About these data: all values are estimated by a machine-learned model of the named method and are neither calculated nor measured. Some random noise has been added.

We report the ML-r2SCAN interfacial dopant segregation energy for substitutional Zn sitting between the Y film and the Si(111) surface (remark: an idealized interface) as -2.3 eV.
Based on ML-r2SCAN, the segregation energy (dopant energy at the best interface site minus that inside the semiconductor) for the Ag/Ge(110) interface with one Be atom in place of a host Ge atom (remark: an idealized interface) is estimated at -0.5 eV.
Checked the ML-r2SCAN segregation energy (final minus initial energy as the dopant leaves the semiconductor interior for the best interface site) for substitutional Se in the interfacial region of Hf3Si2 (U3Si2 type)/Si(111) (remark: an idealized interface) and got -2.32 eV.
This section concerns a single Bi atom replacing Si at the junction of amorphous Al2O3 and Si(001) (remark: an idealized interface; a learned potential made the glass), whose dopant segregation energy (positive if the dopant prefers the semiconductor interior to every interface site) in ML-r2SCAN is -0.43 eV.
For reference, the ML-r2SCAN segregation energy (final minus initial energy as the dopant leaves the semiconductor interior for the best interface site) for an extra Al atom between lattice sites at the interface of Si(110) with an overlayer of V3Ge (remark: an idealized interface) is about -2.8 eV.
ML-r2SCAN predicts the segregation energy (energy change on moving the dopant from inside the semiconductor to its most stable interface site) for the Zn interstitial at the interface of Zn (hcp) on SiGe(110) (remark: an idealized interface) to be -2.30 eV.
ML-r2SCAN predicts the energy of segregation (dopant at the optimal interface site minus dopant in the semiconductor) for Ga at a site normally held by Si at the buried interface of La (fcc)-covered Si(111) (remark: an idealized interface) to be about -1.1 eV.
We report the ML-r2SCAN minimum segregation energy (interface minus semiconductor interior, at the most favourable site) for the VRh (relaxed from COD 1523175)/Ge(111) interface with O at an interstitial site (remark: an idealized interface) as -1.12 eV.
At the ML-r2SCAN level, the segregation energy (energy change on moving the dopant from inside the semiconductor to its most stable interface site) for the amorphous Ta0.6Si0.4O2.3/Si(001) heterointerface hosting interstitial Au (remark: an idealized interface; a learned potential made the glass) is about -1.1 eV.
With ML-r2SCAN, the segregation energy (best interface site versus semiconductor bulk, negative values favour pile-up) for one Co atom in an interstitial position at the buried interface of Ni (fcc)-covered SiGe(110) (remark: an idealized interface) is -1.6 eV.
Property: minimum segregation energy (interface minus semiconductor interior, at the most favourable site); system: F at an interstitial site at the boundary between Si(001) and a film of ScB12 (remark: an idealized interface); ML-r2SCAN value: about -1.87 eV.
Estimated interfacial segregation energy for one As atom in place of a host Si atom at an interface site in the RuO2 (rutile type)/Si(001) stack (remark: an idealized interface) (ML-r2SCAN): -0.9 eV.
The interfacial segregation energy for MoNi4 (relaxed from COD 1523776) on Ge(001) with a single Se atom replacing Ge at the interface (remark: an idealized interface), according to ML-r2SCAN, is -1.66 eV.
Checked the ML-r2SCAN bulk-to-interface transfer energy (dopant energy at the best interface site minus that in the semiconductor) for the Sc_i defect at the ZrVSi/Si(110) interface (remark: an idealized interface) and got -1.9 eV.
Within the ML-r2SCAN approximation, the dopant segregation energy (positive if the dopant prefers the semiconductor interior to every interface site) for TiNi2Ga (relaxed from COD 1522461) on Si(111) with the Na interstitial at the interface (remark: an idealized interface) takes the value -1.16 eV.
Turning to an interstitial vanadium atom where Ti2Ga3 (relaxed from COD 1522704) meets Si(001) (remark: an idealized interface), the ML-r2SCAN segregation energy (final minus initial energy as the dopant leaves the semiconductor interior for the best interface site) amounts to -2.14 eV.
With exchange and correlation described by ML-r2SCAN, the segregation energy (minimum dopant energy over interface sites minus its energy within the semiconductor) for an interface between Ni4B3 and Si(001) containing the N interstitial (remark: an idealized interface) is -1.6 eV.
